Machine-learning estimates, not calculations

Formula	Symmetry	Case	Theory	Remark	Result
4H-CSi	-	Li–N defect pair (Li_i–N_i)	estimated HSE06	-	binding energy of the complex (positive means attraction) for E_F at the VBM 0.22 eV
wurtzite GaN	P63mc	Cd on Ga's site next to Mo on Ga's site	ML-predicted HSE06	-	binding energy of the complex (positive means attraction) for E_F at the VBM 0.95 eV
monoclinic HfO2	-	Ag–O defect pair (Ag_Hf–O_i)	ML-estimated HSE06	-	binding energy of the complex (positive means attraction) for Ag_Hf^{-1} + O_i^{0} ⇌ (Ag_Hf-O_i)^{-1} 1.11 eV
diamond cubic Si	-	C–Pd defect pair (C_Si–Pd_Si)	surrogate HSE06	-	binding energy of the complex (positive means attraction) for C_Si^{0} + Pd_Si^{0} ⇌ (C_Si-Pd_Si)^{0} 0.62 eV
low quartz (O2Si)	-	Sn–Sn defect pair (Sn_Si–Sn_Si)	estimated HSE06	shallow levels aren't counted	transition level ε(0/-1) measured down from the CBM 1.84 eV
θ-Al2O3	C2/m	substitutional Mn on the Al site neighboring vanadium in an interstitial position	ML-estimated HSE06	shallow levels aren't counted	transition level ε(+1/0) measured from the VBM 4.11 eV
beta-N4Si3	-	O–Zn defect pair (O_N–Zn_Si)	ML-predicted HSE06	shallow levels aren't counted	transition level ε(-1/-3) measured from the VBM 5.46 eV
bixbyite In2O3	-	Ge–La defect pair (Ge_In–La_In)	ML-estimated HSE06	-	binding energy of the complex (positive means attraction) for neutral pair from neutral constituents 0.2 eV